Machine-learning estimates, not calculations

crystal  theory  remark  result
Sb(0001) with a MgPd(111) overlayer  ML-estimated r2SCAN+rVV10  -  work of separation per unit area 1.85 J m⁻²
SrSe(100) with a RbCaF3(100) overlayer  ML-estimated r2SCAN+rVV10  -  work of separation per unit area 0.79 J m⁻²
NdGa2(10-12) with an Ag(100) overlayer  ML-estimated r2SCAN+rVV10  -  work of separation per unit area 1.87 J m⁻²
Ce(111) deposited on NbN(110)  ML-estimated r2SCAN+rVV10  this method has passed no lab check, and failed one on pairs that react  interface separation energy 3.59 J m⁻²
Ba2BiSbO6(11-20) with a BAs(110) overlayer  ML-estimated r2SCAN+rVV10  -  work of separation per unit area 1.81 J m⁻²
PrNbO4(22-1) with a TaNi3(001) overlayer  ML-estimated r2SCAN+rVV10  this method failed a lab check: work of separation  work of separation per unit area 1.7 J m⁻²
SrS2(001) with a HfPdSn(100) overlayer  ML-estimated r2SCAN+rVV10  -  work of separation per unit area 3.04 J m⁻²
hexagonal GaN(10-10) with a ThTe(111) overlayer  ML-estimated r2SCAN+rVV10  this method failed a lab check: work of separation  work of separation per unit area 2.54 J m⁻²